Rough figures, taken from calculations and perturbed at random.

Approximate HSE06+SOC (Ansatz) E_seg (bulk → site) for Sb substituting for Si in plane 4 (site 1, 4 Si neighbors) at the a-Pt0.50Si0.50/Si interface, sample 1: -0.7 eV.
The E(impurity in Si0.5Ge0.5) − E(impurity in Si) for tellurium occupying Ge or Si lattice sites at the interface of Si0.5Ge0.5 on (110)-oriented silicon (impurity sheet density 1.19×10¹⁴ cm⁻²) (remark: the alloy is an ordered stand-in), according to approximate r²SCAN, is -0.06 eV.
The approximate HSE06 value of the E_bind for neutral defects (isolated defects minus complex) for the N_{O}-Sb_{Sn} complex in rutile SnO2 is about 1.20 eV.
Method: approximate r²SCAN; property: impurity energy at the interface relative to the Ge interior; structure: Bi in place of Ge or Si at the interface of Ge on Si0.25Ge0.75(001) (0.79×10¹⁴ per cm²) (remark: the alloy is an ordered stand-in); value: about 0.02 eV.
Our approximate HSE06 estimate of the Ec − ε(+/0) for La on Zr's site next to Y on Hf's site in HfZrO4 (Pc, an ordered alloy) (remark: the host may rearrange around La_Zr–Y_Hf(+1)) is about 5.17 eV.
In the approximate r²SCAN with HSE06 band edges description of a ruthenium diboride contact on aluminum nitride (000-1) (remark: this method failed its lab check), the hole injection barrier is about 3.6 eV.
Here the conduction band offset Ec(PtTeSe) − Ec(MoSSe) for PtTeSe/MoSSe bilayer is given by approximate r²SCAN+rVV10 with HSE06 band edges as -0.3 eV.
Within the approximate r²SCAN approximation, the migration energy barrier along the [0 0 1] direction for interstitial Sb diffusion in zircon-type HfSiO4 (singly negative) takes the value 0.69 eV.
Within approximate HSE06, the E_bind for neutral defects (isolated defects minus complex) for the Ca_{Hf}-Sn_{Hf} complex in monoclinic HfO2 (P2_1/c, no. 14) (remark: the host may rearrange around Ca_Hf–Sn_Hf(0); the host may rearrange around Ca_Hf(0)) comes to -0.08 eV.
For bismuth occupying Ge or Si lattice sites at the interface of Si0.75Ge0.25 on (110)-oriented silicon (impurity sheet density 1.19×10¹⁴ cm⁻²) (remark: the alloy is an ordered stand-in), the approximate r²SCAN dopant energy on the Ge lattice site in the second Si0.75Ge0.25 atomic layer from the interface, relative to the primary interface site is about 0.1 eV.
Going by approximate r²SCAN, the energy of the lowest-lying structure found with net charge -4 and pair distance 4.6 Å, referenced to the closest pair for C on O's site next to Ca on Hf's site in monoclinic HfO2 (P21/c) should be -0.77 eV.
The approximate HSE06 value of the partition energy in In0.5Al0.5P relative to In0.5Ga0.5P for the Se-on-P substitutional defect at the interface of In0.5Al0.5P on (001)-oriented In0.5Ga0.5P (impurity sheet density 1.55×10¹⁴ cm⁻²) is about -0.03 eV.
Method: approximate r²SCAN; property: interface segregation energy with respect to a bulk-like site in Si0.75Ge0.25; structure: Al in place of Ge or Si at the interface of Si on Si0.75Ge0.25(001) (1.66×10¹⁴ per cm²) (remark: the alloy is an ordered stand-in); value: about 0.01 eV.
Question: For interstitial K diffusion in β-Ga2O3 (singly positive), what is the migration energy barrier along the [0 1 0] direction in approximate r²SCAN? Answer: about 0.3 eV.
Here the impurity energy at the interface relative to the Ge interior for N substituting for Ge or Si at the interface of Ge grown on Si0.25Ge0.75(001) (impurity sheet density 1.59×10¹⁴ cm⁻²) (remark: another sort of site lies lower; the alloy is an ordered stand-in) is given by approximate r²SCAN as -0.15 eV.
